Estimated by a model fitted to DFT

With ML-HSE06, we obtain for the Ge-Fe pair (Ge_Si–Fe_i) in 4H-SiC [P63mc] a binding energy (positive if they attract) (Ge_Si(0) + Fe_i(+1) → Ge_Si–Fe_i(+1)) of -0.06 eV. With ML-predicted HSE06, we obtain for S_i diffusion in GaAs (charge state +2) a migration barrier of 1.23 eV. Calculations on the In-Li pair (In_W–Li_i) in 2H-WSe2 with ML-estimated HSE06 yield a binding energy (positive if they attract) (In_W(-1) + Li_i(+1) → In_W–Li_i(0)) of 0.46 eV. With surrogate HSE06, we obtain for the S-Cl pair (S_O–Cl_i) in wurtzite BeO a binding energy (positive if they attract) (S_O(+2) + Cl_i(+1) → S_O–Cl_i(+3)) of -0.38 eV. Calculations on a substitutional Sc impurity adjacent to a vanadium interstitial defect in Si with surrogate HSE06 yield a binding energy (positive if they attract) (Sc_Si(0) + vanadium_i(+2) → Sc_Si–vanadium_i(+2)) of 1.17 eV. With estimated HSE06, we obtain for the As-Ti pair (As_O–Ti_Hf) in monoclinic HfO2 [P21/c] a binding energy (positive if they attract) (between neutral defects) of 0.8 eV. With surrogate HSE06, we obtain for the F-O pair (F_i–O_i) in GaN (remark: shallow levels aren't counted) a transition level above valence band (-1/-3) of 3.17 eV. Calculations on N_i diffusion in corundum Al2O3 [R-3c] (charge state +1) with ML-predicted r²SCAN yield a migration barrier of 2.1 eV. With ML-HSE06, we obtain for the Mn-Co pair (Mn_Zr–Co_i) in monoclinic ZrO2 [P21/c] a binding energy (positive if they attract) (Mn_Zr(0) + Co_i(+2) → Mn_Zr–Co_i(+2)) of 0.67 eV. With ML-predicted HSE06, we obtain for the P-C pair (P_Ge–C_i) in rutile GeO2 a binding energy (positive if they attract) (Fermi level at mid-gap) of 0.25 eV. With surrogate HSE06, we obtain for C on O's site next to Sr on Si's site in alpha-quartz SiO2 [P3221] a binding energy (positive if they attract) (C_O(-2) + Sr_Si(-2) → C_O–Sr_Si(-4)) of -2.41 eV. Calculations on Pd_i diffusion in bixbyite In2O3 [Ia-3] (charge state +1) with surrogate HSE06 yield a migration barrier of 0.65 eV.